Estimates for ideal, clean interfaces

Task: estimate the estimated r2SCAN+rVV10 result for monoclinic MoO2 (10-1) on an orthorhombic BaAg2 (121) substrate.
Answer: ideal work of separation 1.35 J/m^2

Q: What does estimated r2SCAN+rVV10 give for P6/mmm HfB2(11-20) on I4/mmm KAgO(110) (remark: this method failed a lab check: work of separation)?
A: The ideal work of separation is 1.79 J/m^2.